Estimates from a network trained on simulations (not calculations)

V3Ir gate on amorphous Al2O3 by ML-DFT-r2SCAN (remark: a learned potential made the glass) → unrelaxed work of separation 2.72 J/m^2
largely disordered Sr3Al on amorphous HfSiO4 with 7 O/nm² between them by ML-DFT-r2SCAN (remark: a learned potential made the glass) → unrelaxed work of separation 2.48 J/m^2
crystalline AgLu on amorphous ZrO2 by ML-DFT-r2SCAN (remark: a learned potential made the glass) → unrelaxed work of separation 4.07 J/m^2
GaZr gate on amorphous ZrO2, with 2 O/nm² at the interface by ML-DFT-r2SCAN (remark: a learned potential made the glass) → unrelaxed work of separation 3.56 J/m^2
crystalline NbTaN2 on amorphous ZrO2 by ML-DFT-r2SCAN (remark: a learned potential made the glass) → unrelaxed work of separation 2.14 J/m^2
Y3Hf gate on amorphous ZrO2 by ML-DFT-r2SCAN (remark: a learned potential made the glass) → unrelaxed work of separation 4.64 J/m^2
crystalline NiW gate on amorphous Al2O3 by ML-DFT-r2SCAN (remark: a learned potential made the glass) → unrelaxed work of separation 2.51 J/m^2
crystalline Ta3HfN4 on amorphous Al2O3 by ML-DFT-r2SCAN (remark: a learned potential made the glass) → unrelaxed work of separation 1.04 J/m^2
crystalline Mo3AlC4 gate on amorphous HfSiO4, with 4.5 O/nm² at the interface by ML-DFT-r2SCAN (remark: a learned potential made the glass) → unrelaxed work of separation 1.78 J/m^2
crystalline VAlN2 gate on amorphous HfSiO4 by ML-DFT-r2SCAN (remark: a learned potential made the glass) → unrelaxed work of separation 1.44 J/m^2
In3Ti gate on amorphous ZrO2, with 2 O/nm² at the interface by ML-DFT-r2SCAN (remark: a learned potential made the glass) → unrelaxed work of separation 2.10 J/m^2
Ti3Ca gate on amorphous HfSiO4 by ML-DFT-r2SCAN (remark: a learned potential made the glass) → unrelaxed work of separation 2.61 J/m^2